{"compound": "Fm-3m MgO(100) on I4/mcm CaS2(112)", "method": "ML-r2SCAN+rVV10 with HSE06 band edges", "valence band step from the substrate to the film [eV]": -2.5}
{"compound": "R-3m RbLaS2(10-14) on P42/mnm TiO2(110)", "method": "ML-r2SCAN+rVV10 with HSE06 band edges", "valence band step from the substrate to the film [eV]": 1.7}
{"compound": "Cs₂S₃(010) [Cmc2₁]/AlF₃(011̄2) [R3̄c], fit 3", "method": "ML-r2SCAN+rVV10 with HSE06 band edges", "valence band step from the substrate to the film [eV]": 7.0}
{"compound": "NaBr(100) [Fm3̄m]/SrV₂O₆(001) [Pnma]", "method": "ML-r2SCAN+rVV10 with HSE06 band edges", "valence band step from the substrate to the film [eV]": 1.2}
{"compound": "Na₂Se(111) [Fm3̄m]/TeO₂(101) [P4₁2₁2], fit 2", "method": "ML-r2SCAN+rVV10 with HSE06 band edges", "valence band step from the substrate to the film [eV]": 1.5}
{"compound": "CaS(100) [Fm3̄m]/CsICl₂(011̄2) [R3̄m]", "method": "ML-r2SCAN+rVV10 with HSE06 band edges", "valence band step from the substrate to the film [eV]": 1.7}
{"compound": "GaN(100) [F4̄3m]/CsPbCl₃(100) [Pm3̄m]", "method": "ML-r2SCAN+rVV10 with HSE06 band edges", "valence band step from the substrate to the film [eV]": -1.6}
{"compound": "Rb₂PtS₂(001) [Immm]/Lu₂Si₂O₇(110) [C2/m]", "method": "ML-r2SCAN+rVV10 with HSE06 band edges", "valence band step from the substrate to the film [eV]": 4.3}
{"compound": "HfO₂(111̄) [P2₁/c]/Ba₂TiSi₂O₈(110) [P4bm]", "method": "ML-r2SCAN+rVV10 with HSE06 band edges", "valence band step from the substrate to the film [eV]": 0.7}
{"compound": "C2/m SrBi2O4(100) on Ia-3 Lu2O3(110)", "method": "ML-r2SCAN+rVV10 with HSE06 band edges", "valence band step from the substrate to the film [eV]": 0.2}
{"compound": "Ag₂SeO₄(111) [Fddd]/RbSmO₂(101̄4) [R3̄m]", "method": "ML-r2SCAN+rVV10 with HSE06 band edges", "remark": "4f levels left out", "valence band step from the substrate to the film [eV]": -0.5}
{"compound": "MgF₂(100) [P4₂/mnm]/CdZnTe₂(112) [P4̄m2] [zincblende (110)]", "method": "ML-r2SCAN+rVV10 with HSE06 band edges", "valence band step from the substrate to the film [eV]": -6.0}
{"compound": "BaO(100) [Fm3̄m]/CuScO₂(112̄0) [P6₃/mmc]", "method": "ML-r2SCAN+rVV10 with HSE06 band edges", "valence band step from the substrate to the film [eV]": -0.8}
{"compound": "ZnGa₂Se₄(100) [I4̄]/BaSnO₃(110) [Pm3̄m], fit 2", "method": "ML-r2SCAN+rVV10 with HSE06 band edges", "valence band step from the substrate to the film [eV]": 1.8}
{"compound": "I-42d CuAlS2(110) on F-43m AlSb(110)", "method": "ML-r2SCAN+rVV10 with HSE06 band edges", "valence band step from the substrate to the film [eV]": -1.0}
{"compound": "Li₂Te(110) [Fm3̄m]/CuInSe₂(103) [I4̄2d]", "method": "ML-r2SCAN+rVV10 with HSE06 band edges", "valence band step from the substrate to the film [eV]": -0.5}
{"compound": "HfO₂(001) [P4₂/nmc]/Ga₂AsP(001) [P4̄m2] [zincblende (100)]", "method": "ML-r2SCAN+rVV10 with HSE06 band edges", "valence band step from the substrate to the film [eV]": -4.4}
{"compound": "Te(101̄0) [P3₁21]/PrCuS₂(110) [P2₁/c]", "method": "ML-r2SCAN+rVV10 with HSE06 band edges", "remark": "4f levels left out", "valence band step from the substrate to the film [eV]": 0.5}
{"compound": "MgB₉N(0001) [R3̄m]/CaO(100) [Fm3̄m]", "method": "ML-r2SCAN+rVV10 with HSE06 band edges", "valence band step from the substrate to the film [eV]": 2.3}
{"compound": "GaP(110) [F4̄3m]/PbSe(100) [Fm3̄m]", "method": "ML-r2SCAN+rVV10 with HSE06 band edges", "valence band step from the substrate to the film [eV]": -0.5}
{"compound": "BaAu₂O₄(110) [I4₁/a]/Al₂O₃(0001) [R3̄c]", "method": "ML-r2SCAN+rVV10 with HSE06 band edges", "valence band step from the substrate to the film [eV]": 1.2}
{"compound": "KNbO₃(010) [Amm2]/RuP₂(101) [Pnnm]", "method": "ML-r2SCAN+rVV10 with HSE06 band edges", "valence band step from the substrate to the film [eV]": -2.9}
{"compound": "BN(0001) [P6₃/mmc]/ZnAl₂O₄(110) [Fd3̄m]", "method": "ML-r2SCAN+rVV10 with HSE06 band edges", "valence band step from the substrate to the film [eV]": 1.7}
{"compound": "InGaP₂(100) [P4̄m2] [zincblende (110)]/Cu₂ZnSnS₄(100) [I4̄]", "method": "ML-r2SCAN+rVV10 with HSE06 band edges", "valence band step from the substrate to the film [eV]": 0.0}